Machine-learning estimates, not calculations

Migration of interstitial W in LaAlO3 (space group R-3c) (rhombohedral, charge +3) was studied in ML-estimated HSE06, where its migration barrier equals 2.15 eV.
Within surrogate HSE06, a Mn_Mo substitution next to tungsten in place of one molybdenum atom in bulk 2H-MoS2 is found to have a Fermi-level-dependent binding energy at mid-gap of -0.12 eV.
A Sn_Si substitution next to interstitial Cr in orthorhombic Si2N2O was studied in surrogate HSE06, where its complex binding energy, Sn_Si(0) + Cr_i(+2) → Sn_Si–Cr_i(+2) equals 0.29 eV.
The As_O-B_Hf pair in monoclinic HfO2 was studied in ML-HSE06, where its Fermi-level-dependent binding energy at mid-gap equals 1.85 eV.
Within ML-predicted HSE06, Nb on Al's site next to interstitial O in wurtzite AlN is found to have a complex binding energy with E_F at the valence band's top of -0.01 eV.
An extra, interstitial Mn atom beside Pt substituting for Si in silicon was studied in surrogate HSE06 (remark: shallow levels aren't counted), where its position of the +2/+1 level above the VBM equals 0.04 eV.
Within estimated HSE06, an interstitial C atom in the first coordination shell of an empty Y lattice site in bixbyite Y2O3 is found to have a binding energy associated with v_Y(-3) + C_i(0) → v_Y–C_i(-3) of 1.4 eV.
Within estimated HSE06, a nearest-neighbor pair of a vacant O site and Sc on the Be site in wurtzite BeO (remark: shallow levels aren't counted) is found to have a transition level above valence band (+2/+1) of 2.92 eV.
Within ML-HSE06, Re_i, q = 0 in Si3N4 (space group P63/m) (β-phase) is found to have a diffusion barrier of 0.9 eV.
Within ML-estimated HSE06, Na on the Zn sublattice paired with one Be atom in place of a host Zn atom at nearest-neighbour distance in wurtzite ZnO (space group P63mc) (remark: shallow levels aren't counted) is found to have a E(0/-1) − E_VBM of 0.81 eV.
Within estimated HSE06, the Ta_Zn-V_Zn pair in InGaZnO4 (space group P2/m) (an ordered alloy) is found to have a neutral complex dissociation energy of 5.44 eV.
Within ML-HSE06, diffusing Si interstitials with charge +4 in In0.5Ga0.5As, with In and Ga in alternate (001) planes (the real alloy is mostly random) is found to have an energy barrier for diffusion (excluding formation) of 1.48 eV.
C substituting for Ga next to Li in place of one Ga atom in zinc-blende GaP was studied in surrogate HSE06, where its binding energy for C_Ga(+1) + Li_Ga(-2) → C_Ga–Li_Ga(-1) equals 1.1 eV.
An extra Mn atom between lattice sites and Ca on the Zr sublattice on neighbouring sites in zircon-type ZrSiO4 was studied in ML-estimated HSE06, where its binding energy (positive if they attract) (Ca_Zr(-2) + Mn_i(0) → Ca_Zr–Mn_i(-2)) equals 0.42 eV.
Within ML-estimated r2SCAN, S_Ti–V_Ti pair in Ti (space group P63/mmc) (hcp) is found to have a rate-limiting migration barrier of 1.14 eV.
Within ML-HSE06, N on O's site next to P on O's site in α-quartz SiO2 (remark: shallow levels aren't counted) is found to have a E(+4/+3) − E_VBM of 0.01 eV.
Within ML-estimated HSE06, Ba on the Zr sublattice next to the C interstitial in monoclinic ZrO2 (remark: shallow levels aren't counted) is found to have a position of the +2/-1 level above the VBM of 3.22 eV.
Interstitial Au atoms carrying total charge +1 in ZnSe (space group F-43m) (zinc-blende) was studied in ML-HSE06, where its energy barrier for diffusion (excluding formation) equals 0.45 eV.
Within ML-estimated HSE06, the Te_As-N_i pair in zinc-blende GaAs (space group F-43m) is found to have an energy gain upon Te_As(+1) + N_i(-1) → Te_As–N_i(0) of 0.57 eV.
Pt on the Si sublattice adjacent to substitutional B on the Si site in zinc-blende SiGe (an ordered alloy) was studied in ML-predicted HSE06, where its binding energy with the Fermi level at mid-gap equals 0.1 eV.
The K_i defect and the Al-on-Sn substitution side by side in rutile SnO2 (space group P42/mnm) was studied in ML-HSE06, where its charge-neutral pair binding energy equals 2.83 eV.
Within estimated HSE06, a nearest-neighbor pair of a vacant In site and Mo replacing an In atom in zinc-blende InP (space group F-43m) is found to have a binding energy (positive if they attract) (Mo_In(+1) + v_In(-3) → Mo_In–v_In(-2)) of 1.07 eV.
Within estimated HSE06, a complex of sodium substituting for titanium and zirconium substituting for titanium in tetragonal SrTiO3 (space group I4/mcm) is found to have a complex binding energy for total charge 0 of 0.12 eV.
As on In's site next to Se on O's site in bixbyite In2O3 was studied in ML-HSE06 (remark: shallow levels aren't counted), where its +4/+2 charge-state transition energy above the VBM equals 0.7 eV.
Within estimated r2SCAN, O(C) diffusing via V(C) in the -1 charge state in C (diamond-cubic) is found to have a diffusion barrier of 5.87 eV.
Within ML-estimated HSE06, the S_O-V_O pair in the 0 charge state in GeO2 (rutile) is found to have a kinetic barrier to long-range diffusion of 3.89 eV.
A nearest-neighbor pair of substitutional tungsten on the hafnium sublattice and titanium replacing a hafnium atom in hafnon, HfSiO4 was studied in estimated HSE06, where its binding energy for Ti_Hf(-2) + W_Hf(-3) → Ti_Hf–W_Hf(-5) equals -1.29 eV.
The V_Ga defect immediately neighbouring interstitial Li in β-Ga2O3 (space group C2/m) was studied in estimated HSE06, where its binding energy of the pair in charge state -1 equals 2.42 eV.
Within surrogate HSE06, a complex of a Cl_O substitution and Cl on the O site in α-SnO (space group P4/nmm) is found to have an energy gain upon Cl_O(+1) + Cl_O(+1) → Cl_O–Cl_O(+2) of -0.13 eV.
Within estimated r2SCAN, Se on Ni moving with a neighbouring V_Ni in Ni (space group Fm-3m) (fcc) is found to have a migration energy of 1.28 eV.
Within ML-HSE06, the B_Ga substitutional defect as a nearest neighbour of the O interstitial in hexagonal GaN is found to have a binding energy (positive if they attract) (between neutral defects) of 0.92 eV.
A H atom at an interstitial site beside W at a Ti site in anatase TiO2 was studied in ML-estimated HSE06 (remark: shallow levels aren't counted), where its transition level below conduction band (+2/+1) equals 0.23 eV.